compound  theory  remark  valence band lineup (first layer measured from the second layer) [eV]
junction between β-Al0.25In0.25Ga1.5O3 and β-(AlxGa1−x)2O3 (x = 0.375), strained to β-Al1.25Ga0.75O3 (001)  an ML model of a dielectric-dependent hybrid + SOC  this method failed a lab check  0.13
junction between β-AlxIn1−xGaO3 (x = 0.75) and β-Al0.75In0.5Ga0.75O3, strained to β-Ga2O3 (−201)  an ML model of a dielectric-dependent hybrid + SOC  this method failed a lab check  -0.26
Sr0.5Ca0.5SnO3/YLuO3 on SrTiO3(001)  an ML model of a dielectric-dependent hybrid + SOC  this method failed a lab check  -1.36
junction between SrxPb1−xSnO3 (x = 0.5) and PbSnO3, strained to KTaO3 (001)  an ML model of a dielectric-dependent hybrid + SOC  this method failed a lab check  0.02
BaTiO3/LaAl0.25Lu0.75O3 on PbHfO3(001)  an ML model of a dielectric-dependent hybrid + SOC  this method failed a lab check  0.02
junction between β-Ga2O3 and β-(AlxGa1−x)2O3 (x = 0.75), strained to β-Al0.75Ga1.25O3 (010)  an ML model of a dielectric-dependent hybrid + SOC  this method failed a lab check  0.13
junction between SrZrxSn1−xO3 (x = 0.75) and Ba0.5Ca0.5Zr0.25Hf0.75O3, strained to BaSn0.75Ge0.25O3 (001)  an ML model of a dielectric-dependent hybrid + SOC  this method failed a lab check  -0.01
NaNb0.25Sb0.75O3/Ba0.5Ca0.5Sn0.75Ti0.25O3 on BaTiO3(001)  an ML model of a dielectric-dependent hybrid + SOC  this method failed a lab check  0.01
junction between LaAlxY1−xO3 (x = 0.25) and KNbO3, strained to KNbO3 (001)  an ML model of a dielectric-dependent hybrid + SOC  this method failed a lab check  -0.09
LaScO3/PbTiO3 on BiGa0.75In0.25O3(001)  an ML model of a dielectric-dependent hybrid + SOC  this method failed a lab check  -1.08
junction between β-Ga2O3 and β-AlScO3, strained to β-Al0.5In0.25Ga1.25O3 (010)  an ML model of a dielectric-dependent hybrid + SOC  this method failed a lab check  -0.04
junction between BaxSr1−xTiO3 (x = 0.5) and KNbO3, strained to KNb0.5Sb0.5O3 (001)  an ML model of a dielectric-dependent hybrid + SOC  this method failed a lab check  0.18
junction between KSbO3 and BaxSr1−xTiO3 (x = 0.5), strained to YSc0.25In0.75O3 (001)  an ML model of a dielectric-dependent hybrid + SOC  this method failed a lab check  -0.65
junction between BaxSr1−xTiO3 (x = 0.5) and NaSbO3, strained to SrTiO3 (001)  an ML model of a dielectric-dependent hybrid + SOC  this method failed a lab check  1.12
BiAl0.75Sc0.25O3/CaGeO3 on K0.5Ag0.5NbO3(001)  an ML model of a dielectric-dependent hybrid + SOC  this method failed a lab check  0.89
junction between β-AlGaO3 and β-Ga2O3, strained to β-Al1.25Ga0.75O3 (−201)  an ML model of a dielectric-dependent hybrid + SOC  this method failed a lab check  -0.22